amorphous silicon yttrium oxynitride (Y/(Si+Y) = 0.29, N/(N+O) = 0.34) was studied in an ML model of a learned potential, where its density equals 3.5 g/cm³.
Within ML-r2SCAN+rVV10, monolayer phosphorene on Sb(01-12) is found to have a unrelaxed work of separation of 0.4 J/m².
orthorhombic NiW₄ in #74 was studied in ML-DFT (PBEsol), where its formation energy equals 0.1 eV/atom.
the Au(111)/Ta₂C(011̄2) interface was studied in ML-r2SCAN+rVV10 (remark: this method failed a lab check), where its work of separation equals 3.5 J/m².
Within ML-r2SCAN meta-GGA, trigonal As₃Dy₇Se₆ in #162 is found to have a static dielectric constant of 21.
Within ML-HSE06 + spin-orbit coupling, the interface of Ge with AlSb₀.₃₇₅As₀.₆₂₅ (substrate: InP(001)) (remark: this method failed a lab check) is found to have a hole barrier from the first layer into the second of 0.8 eV.
Within ML-r2SCAN+rVV10 with HSE06 band edges, Li on Mg's site in MgHg3S4 in P-43m (in the growth that favours it most) (remark: further charges may be stable) is found to have a formation energy with Fermi level in mid gap of 0.4 eV.
Within an ML model of a dielectric-dependent hybrid + spin-orbit coupling, β-Ga2O3/β-Al0.75In0.5Ga0.75O3 on β-Al0.25Ga1.75O3(001) (remark: this method failed a lab check) is found to have a hole barrier from the first layer into the second of -0.2 eV.
Within ML-r2SCANh, SrLuTaAs2O9 in P4mm is found to have a static dielectric constant of 18.
monoclinic sodium beryllium phosphate (NaBePO₄) in #14 was studied in ML-r2SCAN meta-GGA, where its electronic permittivity equals 2.4.
Within ML-r2SCAN with HSE06 band edges, the selenium vacancy in monoclinic AgCeNaSe₃ in #11 (under the most favorable growth conditions for the defect) (remark: further charges may be stable) is found to have a formation energy with Fermi level in mid gap of 1.5 eV.
orthorhombic AsCdPSn in #24 was studied in ML-GW (G0W0 from r2SCAN), where its predicted band gap equals 0.7 eV.
Within ML-r2SCAN+rVV10, the rhombohedral Br₈Ga₂LiRb(011̄2) surface in #148 is found to have an ionization energy of 7.5 eV.
Within ML-HSE06 hybrid DFT, orthorhombic Au₂BiCs₄Sb in #38 is found to have a predicted band gap of 1.5 eV.
the CuZn(110)/MgTiO₃(0001) interface was studied in ML-r2SCAN+rVV10 with HSE06 band edges, where its electron barrier equals 2.0 eV.
tetragonal Br₇Cs₃Mn in #127 was studied in ML-HSE06 hybrid DFT, where its predicted band gap equals 0.9 eV.